Machine-learning estimates, not calculations

According to ML-estimated HSE06, a Ga dopant on an Al site next to Mn in an interstitial position in w-AlN has an E_b for Ga_Al⁰ + Mnᵢ⁺² ⇌ (Ga_Al–Mnᵢ)⁺² (positive = bound) of 0.09 eV.
According to surrogate r2SCAN, Cu migration by the vacancy mechanism in SiC (F-43m) (3C, on Si's site, paired with a vacancy of Si, charge -2) has a migration barrier of 3.72 eV.
At the ML-estimated HSE06 level, an Al dopant on an Y site next to a Sn dopant on an Y site in bixbyite Y₂O₃ (remark: shallow levels aren't counted) shows a (+1/+2) thermodynamic transition level above the valence band edge of 0.76 eV.
According to ML-predicted HSE06, a Be dopant on an Al site next to a Zr dopant on an Al site in theta-Al₂O₃ has an E_b for Be_Al⁻¹ + Zr_Al⁺¹ ⇌ (Be_Al–Zr_Al)⁰ (positive = bound) of 0.75 eV.
At the ML-predicted r2SCAN level, interstitial S diffusion in LiTaO₃ (R3c) (rhombohedral, -2 charge state) shows a migration barrier of 1.21 eV.
According to estimated HSE06, a Ge dopant on a Si site next to K in an interstitial position in sinoite (Si₂N₂O) has an E_b for Ge_Si⁰ + Kᵢ⁺¹ ⇌ (Ge_Si–Kᵢ)⁺¹ (positive = bound) of 0.19 eV.
At the estimated HSE06 level, a F dopant on an O site next to a Sr dopant on a Ga site in beta-Ga₂O₃ shows an E_b for neutral pair from neutral constituents (positive = bound) of 4.24 eV.
At the ML-estimated HSE06 level, a Zn dopant on a Sr site next to Fe in an interstitial position in tetragonal SrTiO₃ (I4/mcm) shows an E_b for Zn_Sr⁰ + Feᵢ⁰ ⇌ (Zn_Sr–Feᵢ)⁰ (positive = bound) of 0.7 eV.
At the ML-HSE06 level, a Be dopant on a Zr site next to a Ga dopant on a Zr site in baddeleyite (ZrO₂) (remark: shallow levels aren't counted) shows a (0/+1) thermodynamic transition level above the valence band edge of 0.82 eV.
At the ML-predicted HSE06 level, a Ga dopant on an O site next to a Ga dopant on an O site in alpha-quartz SiO₂ shows an E_b for Ga_O⁰ + Ga_O⁺¹ ⇌ (Ga_O–Ga_O)⁺¹ (positive = bound) of 3.43 eV.
At the estimated HSE06 level, interstitial Fe diffusion in ZnO (P6₃mc) (wurtzite, +1 charge state) shows a migration barrier of 0.47 eV.
According to ML-r2SCAN, interstitial Mo diffusion in CdTe (F4̄3m) (zinc-blende, +2 charge state) has a migration barrier of 0.85 eV.
According to surrogate HSE06, a La dopant on a Hf site next to a Re dopant on a Hf site in m-HfO₂ (remark: shallow levels aren't counted) has a (+1/+2) thermodynamic transition level above the valence band edge of 2.11 eV.
At the surrogate r2SCAN level, interstitial Sn diffusion in GaP (F4̄3m) (zinc-blende, neutral) shows a migration barrier of 0.89 eV.
At the estimated r2SCAN level, interstitial W diffusion in Si (Fd3̄m) (diamond-cubic, neutral) shows a migration barrier of 2.12 eV.
According to ML-estimated HSE06, Na on Mg's site next to interstitial C in MgO (Fm-3m) (remark: shallow levels aren't counted) has a (0/+1) thermodynamic transition level below the conduction band edge of 3.71 eV.